Li4Zn(NH2)6 (space group C2221)
functional: ML-DFT (r2SCAN)
bulk modulus B0: 26 GPa

CdHg(CO3)2 (space group R-3)
functional: ML-DFT (r2SCAN)
estimated band gap: 2.2 eV

Li2S(111)/cubic CdSe(111)A heterostructure
functional: ML-r2SCAN+rVV10 with HSE06 band edges
valence band lineup (Li2S measured from CdSe): -1.0 eV

Ba9Hf4Ge2N12 (space group R-3c)
functional: ML-r2SCAN, quasi-harmonic to first order
r²SCAN orientation-averaged coefficient of linear thermal expansion at 300 K: 10 ppm/K

Mn3Pd6Sn (space group C2/m)
functional: ML-revTPSS
formation enthalpy: -0.2 eV atom⁻¹

(100)-oriented Zn2VN3 surface (space group Cmc2_1), from the bulk band edges
functional: ML-hybrid DFT (HSE06)
VBM depth below vacuum: 6.0 eV

amorphous Ge30Ga4Se66
functional: ML-r2SCAN+rVV10
remark: a learned potential made the glass
E-modulus: 17 GPa

SrHfO3(010)/Si(111) heterostructure, lattice match 2
functional: ML-r2SCAN+rVV10 with HSE06 band edges
valence band lineup (SrHfO3 measured from Si): -3.5 eV

In0.625Ga0.375As/Al0.5Ga0.5As interface, coherently strained to (001)-oriented GaP
functional: ML-HSE06 + SOC
remark: this method failed a lab check
conduction band lineup (Al0.5Ga0.5As measured from In0.625Ga0.375As): 0.5 eV

CaPd2Al10 (space group Cmcm)
functional: ML-r2SCAN, quasi-harmonic to first order
r²SCAN orientation-averaged coefficient of linear thermal expansion at 300 K: 14 ppm/K

Ni3Al3Ge4 (space group Im-3m)
functional: ML-DFT (r2SCAN)
modulus of rigidity (G): 46 GPa

PdCu (space group Pm-3m)
functional: ML-DFT (r2SCAN)
formation enthalpy: -0.1 eV atom⁻¹